Machine-learning estimates, not calculations

compound, symmetry, case, functional, result
HfO2, Pca21, single Ti atom replacing Hf adjacent to As occupying one Hf site, estimated HSE06, "binding energy, neutral complex from neutral partners 0.3 eV"
cubic BN, -, one Si atom in place of a host B atom directly beside a single C atom replacing B, ML-HSE06, binding energy (attraction positive) for C_B(+1) + Si_B(+1) → C_B–Si_B(+2) -0.78 eV